Machine-learning estimates, not calculations

- HfSiO4 [I41/amd], O-site P with an adjacent O vacancy with charge +1, zircon-type: ML-estimated HSE06 long-range migration barrier 2.57 eV
- wurtzite GaN, P at a N site paired with Re substituting for Ga: surrogate HSE06 binding energy with the Fermi level at mid-gap 0.42 eV
- hexagonal BN, one Co atom in an interstitial position directly beside one P atom in place of a host B atom: estimated HSE06 (remark: shallow levels aren't counted) transition level above valence band (+4/+3) 0.19 eV
- 2H-WSe2, N at a site normally held by Se adjacent to substitutional Na on the W site: ML-predicted HSE06 binding energy (positive if they attract) (Fermi level at mid-gap) 0.37 eV
- zinc-blende BAs, Be_B with a neighbouring V_B, q = -2: ML-estimated r2SCAN kinetic barrier to long-range diffusion 3.34 eV
- hexagonal La2O3, Al on La's site next to interstitial Mn: estimated HSE06 association energy for Al_La(0) + Mn_i(+4) → Al_La–Mn_i(+4) 1.19 eV
- bixbyite In2O3, single Ca atom replacing In with Cu occupying one In site as its nearest neighbour: estimated HSE06 neutral complex dissociation energy 0.85 eV
- diamond cubic Si [Fd-3m], H interstitial next to interstitial Fe: ML-HSE06 (remark: shallow levels aren't counted) +1/0 level, VBM-referenced 0.05 eV
- cuprite Cu2O, K on Cu's site next to Lu on Cu's site: ML-HSE06 fixed-charge binding energy (q = +2) 0.22 eV
- GaP [F-43m], migration of interstitial Ru, zinc-blende, charge 0: estimated r2SCAN diffusion barrier 0.92 eV
- litharge-type SnO, Zn on Sn's site next to interstitial Li: ML-estimated HSE06 energy lowering upon pairing, Zn_Sn(0) + Li_i(+1) → Zn_Sn–Li_i(+1) 0.24 eV
- beta-Ga2O3 [C2/m], interstitial Co next to interstitial Mn: estimated HSE06 energy released by the reaction Co_i(+2) + Mn_i(+2) → Co_i–Mn_i(+4) -1.14 eV